Estimates, from a fitted model

Columns: ML-estimated bulk modulus [gigapascals]; ML-estimated CTE [ppm/K]; ML-estimated rigidity [gigapascals]; ML-estimated enthalpy of formation [eV/atom]; ML-estimated characteristic Debye temperature [K]
C₆CrIn₆ | 120 8.8 60 0.46 340
AlV₂N | 180 9.4 119 -0.8 670
Zr₃Cr₂Ge₆ | 130 12.0 82 -0.55 380
Rb2LiHoF6 | 43 28.9 23.4 -3.6 300
Hg3V2O8 | 71 14.3 22.3 -1.6 230
Mn₂PbO₄ | 100 9.8 49.9 -1.8 340
BiCoIS₂ (space group I4/mmm) | 33 15.4 18.6 -0.42 180
TlCu | 57 23.6 17.9 0.09 160
CoCsGe₃ | 40 19.2 24.0 -0.19 220
Sb2O2Se | 53 17.1 28.3 -1.0 250
Rb3P | 14 40.0 5.3 -0.34 140
As₁.₂P₀.₈Ru | 160 8.0 119 -0.46 510
ScB₂Ga₂ | 130 11.4 81 -0.55 510
CeZn₆ | 80 16.7 44.9 -0.29 310
FeMoS | 180 10.7 87 -0.44 430
RbGaO₂ | 74 13.9 32.8 -2.1 340